These calculated values have been blurred a little, so none is exact.

For the impurity segregation energy (interface minus bulk Si0.5Ge0.5) for Pb_Ge or Pb_Si at the Si0.5Ge0.5/Si(111) interface (1.95·10¹⁴ at./cm²) (remark: the alloy is an ordered stand-in), the approximate DFT (r2SCAN) value is 0.0 eV.
With approximate DFT (r2SCAN), the segregation energy from bulk Si for Cu as an interstitial at the interface of Si0.75Ge0.25 on Si(110) (0.6×10¹⁴ per cm²) (remark: the alloy is an ordered stand-in) is -0.05 eV.
The approximate hybrid DFT (HSE06) impurity segregation energy (interface minus bulk Al0.5Ga0.5As) for the copper interstitial at the interface between Al0.5Ga0.5As and the GaAs(001) substrate (1.56·10¹⁴ at./cm²) is 0.00 eV.
Property: segregation energy from bulk Ge; system: substitutional S on Ge or Si sites at the Ge/Si0.25Ge0.75(001) interface (1.59·10¹⁴ at./cm²) (remark: the alloy is an ordered stand-in); approximate hybrid DFT (HSE06) value: about -0.2 eV.
